Estimates, from a fitted model

Table. ML-estimated band gap [eV].
KTaSiS<sub>5</sub>: 1.98
GdFe(SbS4)2: 1.20
BaLi<sub>3</sub>TbGeSe<sub>6</sub>: 2.10
Cu0.55Li0.4In0.98Al0.02Te2: 1.15
Nb<sub>4</sub>GaO<sub>8</sub>: 0.40
Nd1.42La0.58Zr2O7 (Fd-3m): 4.87
Cd<sub>0.99</sub>Zn<sub>0.01</sub>Te: 1.50
TlAg4Sb3S8: 1.58
In<sub>1.5</sub>Ga<sub>0.5</sub>HgSe<sub>4</sub>: 1.56
MoS<sub>1.96</sub>Se<sub>0.04</sub>: 1.85
Bi<sub>2</sub>S<sub>0.9</sub>Te<sub>2</sub>Se<sub>0.1</sub>: 0.30
SrH<sub>2</sub>C<sub>2</sub>BrN<sub>3</sub>: 4.45
Al<sub>0.05</sub>Ga<sub>0.95</sub>I<sub>3</sub>O<sub>9</sub>: 4.00
VAgSe<sub>2</sub>O<sub>7</sub>: 2.43
Ca2P0.05Hf0.95S4: 2.50
Ca<sub>10</sub>Sn<sub>0.15</sub>Ge<sub>15.85</sub>B<sub>6</sub>O<sub>51</sub>: 5.41
CsGaO<sub>2</sub>: 4.92
Al<sub>0.79</sub>Mn<sub>0.21</sub>N: 3.39
CdIn<sub>4</sub>S<sub>7</sub>: 2.17
Tl<sub>2</sub>Cd<sub>3</sub>Te<sub>4</sub>: 1.30
K₀.₀₈Cs₁.₉₂AgInCl₆: 3.40
Ca<sub>0.25</sub>Ba<sub>0.75</sub>Cl<sub>2</sub>: 7.46
Mg3S2Te0.01Se0.99: 4.62
KEuH3: 2.02